Surrogate-model predictions for possibly hypothetical materials (not simulated directly)

## Sn/InAs0.5625Sb0.4375 interface, coherently strained to (001)-oriented Al0.375Ga0.625As
ML-HSE06 + SOC results
remark: this method failed a lab check
valence-band offset (Sn minus InAs0.5625Sb0.4375): -0.17 eV

## GaAs0.125Sb0.875/In0.75Al0.25P interface, coherently strained to (001)-oriented In0.5625Al0.4375P
ML-HSE06 + SOC results
remark: this method failed a lab check
valence-band offset (GaAs0.125Sb0.875 minus In0.75Al0.25P): 1.51 eV

## Cd0.5625Mg0.4375Se0.125S0.875/Zn0.25Cd0.75Te interface, coherently strained to (001)-oriented CdTe
ML-HSE06 + SOC results
remark: this method failed a lab check
valence-band offset (Cd0.5625Mg0.4375Se0.125S0.875 minus Zn0.25Cd0.75Te): -1.01 eV

## Si0.25Ge0.75/Si0.6875Ge0.28125Sn0.03125 interface, coherently strained to (110)-oriented Ge
ML-HSE06 + SOC results
remark: this method failed a lab check
valence-band offset (Si0.25Ge0.75 minus Si0.6875Ge0.28125Sn0.03125): 0.22 eV

## In0.4375Ga0.5625As/In0.125Al0.875P on In0.375Al0.625As(001)
ML-HSE06 + SOC results
remark: this method failed a lab check
valence-band offset (In0.4375Ga0.5625As minus In0.125Al0.875P): 0.66 eV

## Si0.25Ge0.75/Si0.03125Ge0.96875 on Si0.25Ge0.75(001)
ML-HSE06 + SOC results
remark: this method failed a lab check
valence-band offset (Si0.25Ge0.75 minus Si0.03125Ge0.96875): -0.22 eV

## InAs0.9375P0.0625/In0.6875Al0.3125As0.75P0.25 on In0.5Al0.5As(001)
ML-HSE06 + SOC results
remark: this method failed a lab check
valence-band offset (InAs0.9375P0.0625 minus In0.6875Al0.3125As0.75P0.25): 0.36 eV

## MgS0.125Se0.875/Hg0.25Zn0.375Mg0.375S0.0625Se0.9375 interface, coherently strained to (001)-oriented InP
ML-HSE06 + SOC results
remark: this method failed a lab check
valence-band offset (MgS0.125Se0.875 minus Hg0.25Zn0.375Mg0.375S0.0625Se0.9375): -0.76 eV

## In0.75Ga0.25As0.1875P0.8125/In0.3125Ga0.6875As interface, coherently strained to (001)-oriented GaAs
ML-HSE06 + SOC results
remark: this method failed a lab check
valence-band offset (In0.75Ga0.25As0.1875P0.8125 minus In0.3125Ga0.6875As): -0.36 eV

## In0.0625Al0.9375N/Al0.875Ga0.125N on GaN(0001)
ML-HSE06 + SOC results
remark: this method failed a lab check
valence-band offset (In0.0625Al0.9375N minus Al0.875Ga0.125N): -0.07 eV

## GaN/In0.0625Al0.1875Ga0.75N on Al0.0625Ga0.9375N(0001)
ML-HSE06 + SOC results
remark: this method failed a lab check
valence-band offset (GaN minus In0.0625Al0.1875Ga0.75N): 0.06 eV

## Zn0.125Cd0.875S/InAs0.125P0.875 interface, coherently strained to (001)-oriented InP
ML-HSE06 + SOC results
remark: this method failed a lab check
valence-band offset (Zn0.125Cd0.875S minus InAs0.125P0.875): -0.94 eV